crystal & space group & system & method & remark & result \\
\hline
YbThGe₂O₇ & #5 & - & ML-r2SCAN meta-GGA & - & E_form -2.7 eV per atom \\
AuCrO₄ & #42 & - & ML-DFT (PBEsol) & - & intrinsic resistivity at 300 K 65 μΩ cm \\
SiC & P63mc & P on Si's site & ML-HSE06 hybrid DFT & further charges may be stable & charge-state transition level (0/+) referenced to the VBM 3.0 eV \\
Pt₂Ni₉Zn & #123 & - & ML-r2SCAN meta-GGA & - & compression modulus 212 GPa \\
amorphous Sr45Hf40Ta15 oxide & - & - & ML-r²SCAN+rVV10 & a learned potential made the glass & elastic modulus (E) 84 GPa \\
amorphous (Al₂O₃)₀.₄₈₂(Nb₂O₅)₀.₂₇₂(TiO₂)₀.₂₄₆ & - & - & ML-r²SCAN+rVV10 & a learned potential made the glass & elastic modulus (E) 123 GPa \\
Ti₂HgGa₃(201) slab & #65 & - & ML-r2SCAN meta-GGA & - & E_surf 1.2 J/m^2 \\
Ca2SeS & Cm & - & ML-r²SCAN+rVV10, quasi-harmonic to first order & - & mean linear thermal expansion coefficient at 300 K from r2SCAN 13 ppm/K \\
Bi(0001) bonded to V₂C(110) (ζ-Fe2N type) & - & - & ML-r²SCAN+rVV10 & this method failed a lab check & work of separation 2.1 J/m^2 \\
amorphous (MgO)₀.₆(Nb₂O₅)₀.₁₇₆(HfO₂)₀.₂₂₄ & - & - & ML-r²SCAN+rVV10 & a learned potential made the glass & formation energy relative to the pure elements -3.1 eV per atom \\
amorphous W46Fe45Y9 oxide & - & - & ML-r2SCAN meta-GGA & a learned potential made the glass & dielectric constant κ (static) 12 \\
Cr(110) bonded to NaCl(110) (rock salt type) & - & - & ML-r²SCAN+rVV10 with HSE06 band edges & - & ΦBn 1.7 eV \\
NaHf₂Co₉(01-12) slab & #166 & - & ML-r2SCAN meta-GGA & - & WF 3.9 eV \\
Zn₂AlSbN₄ & #33 & - & ML-r2SCAN meta-GGA & - & clamped-ion permittivity ε∞ computed with the r2SCAN functional 5.7 \\
face-centered cubic Rh(111)/monoclinic Ta₂O₅(110) interface & - & - & ML-r²SCAN+rVV10 with HSE06 band edges & this method failed a lab check & ΦBn 1.9 eV \\
Sn & #227 & isolated Ir impurity & ML-r2SCAN meta-GGA & - & solution energy E_sol (elemental solute reference) 1.2 eV \\
orthorhombic LaFeO₃(110)/SiO₂(001) (P4₁2₁2) heterointerface & - & - & ML-r²SCAN+rVV10 with HSE06 band edges & - & valence band lineup (film measured from the substrate) 2.3 eV \\
amorphous Ta₀.₅Tm₀.₅O₁.₇₁As₀.₁₉–4H-SiC interface & - & - & ML-r²SCAN with hybrid band edges & a learned potential made the glass; this method failed a lab check; 4f levels left out & conduction band lineup (insulator measured from the semiconductor) 0.2 eV \\
aluminum containing dissolved magnesium at 550 kelvin & - & - & ML-r2SCAN meta-GGA & - & grain-boundary segregation free energy ΔG_seg -0.3 eV \\
ZnCd₃In₄Se₆S₄ & #8 & - & ML-HSE06 hybrid DFT & - & estimated electronic band gap 1.5 eV \\
TiRuZn₄(101) slab & #99 & - & ML-r2SCAN meta-GGA & - & N adsorption energy (r2SCAN) -1.1 eV \\
YAu contact on InAlAs₂(001) & - & - & ML-r²SCAN with HSE06 band edges & this method failed a lab check & ΦBn 0.2 eV \\
Cs₂Rb₃K₂Ag₈V₅O₂₀ & #1 & - & ML-r²SCAN+rVV10 & - & electron band mass 1.5 m_e \\
CdIBr₂ & #2 & - & ML-r²SCAN+rVV10 & - & E_form -0.7 eV per atom \\
CsNaHg2I3F3 & I-4 & - & ML-r²SCAN+rVV10 & - & E_form -1.6 eV per atom \\
Rb3KPa2Te6 & P63mc & - & ML-r²SCAN+rVV10 & - & E_form -1.2 eV per atom \\
GaAs3N6 & Ia-3 & - & ML-r2SCAN meta-GGA & - & clamped-ion permittivity ε∞ computed with the r2SCAN functional 7.1 \\
cubic ZrO₂(110)/Co₂O₃(100) (Pbcn) heterointerface & - & - & ML-r²SCAN+rVV10 with HSE06 band edges & - & valence band lineup (film measured from the substrate) -0.6 eV \\
Y₂Hf₃ & #63 & - & ML-DFT (PBEsol) & - & E_form 0.1 eV per atom \\
SrSc₂Rh₉ & #166 & - & ML-r2SCAN meta-GGA & - & plasma frequency 3.8 eV \\
Ga₄B₂Au₆Se₃S₉ & #4 & Se-on-Au antisite defect & ML-r²SCAN+rVV10 with HSE06 band edges & further charges may be stable & charge-state transition level (0/+) referenced to the VBM 0.8 eV \\
Pm-3m HoMg(110) on Pnma NdGaO3(001) & - & - & ML-r²SCAN+rVV10 & this method failed a lab check & work of separation 3.0 J/m^2 \\